Estimated by a model fitted to DFT

ML-predicted HSE predicts that O-site C adjacent to Be-site Re (C<sub>O</sub>–Re<sub>Be</sub>) in wurtzite beryllia has a pairing energy for Fermi energy at the conduction band edge (energy cost of separating the pair) of -1.33 eV.